# Learned estimates of DFT results for materials that may not exist

With ML-r²SCAN with HSE06's shift, we obtain for a-Si$_{30.8}$Y$_{1.7}$B$_{1.4}$O$_{66.2}$ (remark: a learned potential made the glass; this method failed a lab check) an estimated Tauc gap energy E$_{T}$ of 7.16 eV.
Calculations on Sr$_{2}$Ti$_{3}$O$_{8}$ (C2/m, No. 12) with ML-r2SCAN meta-GGA yield an electron effective mass m* of 2.72 m₀.
Calculations on Ni$_{3}$AuP$_{8}$ (R3m, No. 160) with ML-r2SCAN meta-GGA yield a Drude plasma energy ħΩ_p of 2.91 eV.
With ML-r2SCAN meta-GGA, we obtain for a Ti$_{3}$Ga/In$_{2}$AsP(001) Schottky junction an energy per unit interface area of -0.32 J m-2.
Calculations on NiVTe2 (P21/c) with ML-r2SCAN meta-GGA yield a heat of formation of -0.40 eV atom⁻¹.
Calculations on the amorphous SiO$_{2}$/crystalline ScZr interface with ML-r2SCAN meta-GGA (remark: a learned potential made the glass) yield a rigid work of separation of 3.74 J m-2.
With ML-r2SCAN meta-GGA, we obtain for the amorphous ZrO$_{2}$/PdTa interface (remark: a learned potential made the glass) a rigid work of separation of 2.61 J m-2.
Calculations on Sn migration by the vacancy mechanism in Cu2HgSnSe4 (I-42m) (path: the easiest) with ML-r²SCAN on a learned potential's paths yield an activation energy for migration of 1.29 eV.
Calculations on a Pu$_{2}$NF(11$\bar{2}$0) slab (R$\bar{3}$m, No. 166) with ML-RPBE yield an energy of sulfur adsorption with the revised Perdew–Burke–Ernzerhof (RPBE) functional of -2.27 eV.
With ML-r²SCAN+U, we obtain for an Y$_{3}$GaFe$_{2}$O$_{9}$(10$\bar{1}$4) slab (R3, No. 146) a valence band maximum below the vacuum level of 5.90 eV.
With ML-r2SCAN meta-GGA, we obtain for Sc$_{5}$GaAl$_{2}$ (I4/mcm, No. 140) a modulus of elasticity in shear of 43.9 GPa.
Calculations on Li$_{6}$CdSn$_{2}$S$_{9}$ (P$\bar{1}$, No. 2) (temp. 300 K) with ML-r²SCAN+rVV10 yield a κ$_{lat}$ without phonon-isotope scattering of 1.32 W/(m·K).